crystal, space group, theory, crystal density [g cm⁻³]
BaScAgTeSe2, "P21/m, #11", ML-r2SCAN+rVV10, 5.9